Machine-learning estimates, not calculations

1. monoclinic ZrO2, Ta-on-Zr substitution adjacent to one Mo atom in place of a host Zr atom: ML-predicted HSE06 Fermi-level-dependent binding energy at the host's own trapped hole's level -0.22 eV